{"compound": "C19H19SbO", "space_group": "Cc, #9", "method": "ML-r2SCAN+rVV10 shifted to the HSE06 gap", "ideal solar conversion efficiency of a 0.5 micron thick PV cell without phonon-assisted absorption [%]": 0.0}
{"compound": "Ti2Ni2P3", "space_group": "C2/m", "method": "ML-r²SCAN", "shear wave velocity [km s⁻¹]": 4.01}
{"compound": "Sr3ZrSe5", "space_group": "Fmmm", "method": "ML-r2SCAN + spin-orbit coupling", "VB spin splitting [meV]": 0.00}
{"compound": "Ti10Nb2Sn4C3N5", "space_group": "P-3m1, #164", "method": "ML-r²SCAN", "σ_abs/V for a small spherical nanoparticle in water at λ = 700–1350 nm [μm²/μm³]": 5.57}
{"compound": "Rh2Mg2Co", "space_group": "P-6", "method": "ML-r²SCAN", "theoretical density [g/cm3]": 6.94}
{"compound": "SrGa2AgSn", "space_group": "P3m1, #156", "method": "ML-r²SCAN", "vibrational free energy at 1000 K [meV/atom]": -503}
{"compound": "Sr2CdZnS4", "space_group": "I-42m, #121", "method": "ML-r²SCAN", "elastic stiffness constant C33 [GPa]": 76}
{"compound": "film of TaNi2 (001) on SiO2 (100) [P4_12_12]", "method": "ML-r2SCAN+rVV10 with HSE06 band edges", "remark": "this method failed a lab check", "hole injection barrier [eV]": 4.32}
{"compound": "Y3NAl3Sn2", "space_group": "P-62m, #189", "method": "ML-r²SCAN", "R(633 nm) [%]": 52.2}
{"compound": "ZrCoSi", "space_group": "Pnma, #62", "system": "V_Zr^0, Zr-rich", "method": "ML-r²SCAN", "Δμ_tot [μB]": -0.24}
{"compound": "Sr3YGa16Ir8", "space_group": "Cm, #8", "method": "ML-r²SCAN", "N(EF) including spin-orbit coupling [per eV per atom]": 0.391}
{"compound": "Fe2Pt3Al", "space_group": "Cmmm, #65", "method": "ML-r²SCAN", "d ln M/d ln V": 0.42}
{"compound": "Ba6CoZn5", "space_group": "Cmmm, #65", "method": "ML-r²SCAN", "remark": "probably metallic, and in good metals electrons carry most of the heat", "κ_min [W/m-K]": 0.342}
{"compound": "C24H20BIr", "space_group": "I-42m", "method": "ML-r2SCAN+rVV10 and r2SCAN", "dimensionless Fröhlich coupling strength for electrons": 0.78}
{"compound": "Mg8ZrIn4Ge3", "space_group": "P4/mmm", "method": "ML-r²SCAN", "σ_abs/V for a small spherical nanoparticle in water at λ = 700–1350 nm [μm²/μm³]": 3.80}
{"compound": "MgSn2F9", "space_group": "P-1, #2", "method": "ML-HSE", "electronic zero-frequency reflectivity R(0)": 0.0377}
{"compound": "Sr12Pt6Al", "space_group": "Im-3", "method": "ML-r²SCAN", "absorptive part ε2 of the complex permittivity for 633 nm light": 12.0}
{"compound": "SrRh4Au8", "space_group": "I4/mmm, #139", "method": "ML-r²SCAN", "width of the hyperbolic region [eV]": 0.000}
{"compound": "As4Se3", "space_group": "R-3m, #166", "method": "ML-r2SCAN+rVV10", "vibrational free energy at 600 K [meV/atom]": -196}
{"compound": "Ca5Zn2Sn5", "space_group": "Immm", "method": "ML-r²SCAN", "longitudinal sound velocity vL [km s⁻¹]": 4.11}
{"compound": "Ba4Hf3SnO12", "space_group": "C2, #5", "method": "ML-r²SCAN", "bulk modulus [GPa]": 159}
{"compound": "Li4In2Ge2Pb2Se4S7", "space_group": "Cm, #8", "method": "ML-HSE", "predicted minimum vertical gap between the valence and conduction bands [eV]": 2.56}
{"compound": "P-4m2 AlGaAs2(112) [zincblende (110)] on R-3m Ba3As2O8(0001)", "method": "ML-r2SCAN+rVV10 with HSE06 band edges", "band offset CBM(AlGaAs2) − CBM(Ba3As2O8) [eV]": -3.96}
{"compound": "Rh2PbAl", "space_group": "Pmn2_1, #31", "method": "ML-r²SCAN", "DOS at the Fermi level [per eV per atom]": 0.332}